Estimated by a model fitted to DFT

{"formula": "monoclinic HfO2", "sg": "P21/c", "case": "calcium at a hafnium site paired with substitutional copper on the hafnium sublattice", "xc": "ML-HSE06", "binding energy (positive if they attract) (Ca_Hf(-2) + Cu_Hf(-2) → Ca_Hf–Cu_Hf(-4)) [eV]": -0.36}
{"formula": "monoclinic ZrO2", "case": "extra, interstitial Fe atom next to a Zr atom at an interstitial site", "xc": "surrogate HSE06", "pair binding energy at total charge 0 [eV]": 0.78}
{"formula": "4H-SiC", "case": "first-neighbour pair formed by a single N interstitial and the F interstitial", "xc": "ML-HSE06", "complex binding energy with E_F at mid-gap [eV]": 1.2}
{"formula": "α-quartz SiO2", "sg": "P3221", "case": "Y in place of one Si atom paired with an extra, interstitial O atom", "xc": "ML-predicted HSE06", "binding energy (positive if they attract) (Y_Si(0) + O_i(0) → Y_Si–O_i(0)) [eV]": 1.9}
{"formula": "zinc-blende InP", "case": "nearest-neighbour configuration of the Cl_P substitutional defect and Re substituting for In", "xc": "ML-HSE06", "binding energy (positive if they attract) (between neutral defects) [eV]": 0.79}
{"formula": "wurtzite GaN", "case": "Ca substituting for Ga beside C in place of one Ga atom", "xc": "surrogate HSE06", "binding energy (Fermi level at the valence band's top) [eV]": 1.33}
{"formula": "alpha-Al2O3", "case": "C on O's site next to O on Al's site", "xc": "estimated HSE06", "complex binding energy with E_F at the valence band's top [eV]": -0.42}
{"formula": "wurtzite AlN", "case": "Cl at a site normally held by N in the first coordination shell of substitutional Be on the Al site", "xc": "surrogate HSE06", "binding energy (positive if they attract) (Fermi level at mid-gap) [eV]": 2.26}